Formula, Symmetry, System, Theory, κL (isotopically pure) [W m-1 K-1]
CuTiLa₂Li₃O₈, Cm, 300 K, ML-DFT-r2SCAN, 2.90